Crystal & Symmetry & Theory & Abbe's number \\
\hline
orthorhombic RbCdGaF6 & Imma & ML-r2SCAN shifted to the HSE06 gap & 83 \\
triclinic C11H11BrO2 & P-1 & ML-r2SCAN+rVV10 shifted to the HSE06 gap & 21.7 \\
cubic Sr3MnO4 & Pm-3m & ML-r2SCAN+U shifted to the HSE06 gap & 29.0 \\
monoclinic K3Mo2O8 & C2/c & ML-r2SCAN+rVV10 shifted to the HSE06 gap & 32.2 \\